Task: estimate the ML-DFT (r2SCAN) result for hexagonal SrCd2 in No. 186.
Answer: estimated Eg (with SOC) 0.00 eV

Q: What does ML-r2SCAN+rVV10 with HSE06 band edges give for the tetragonal Na4OI2 (001)/cubic SrTiO3 (100) heterointerface?
A: The CBO (Na4OI2 − SrTiO3) is 1.93 eV.

Q: What does ML-DFT (r2SCAN) give for rhombohedral Ta2Ru3As2 in No. 160?
A: The hole eff. mass (ab plane) is 0.85 m_0.

Task: estimate the ML-r2SCAN+rVV10 shifted to the HSE06 gap result for monoclinic C8H5NS8U in No. 6.
Answer: n at 589 nm 2.22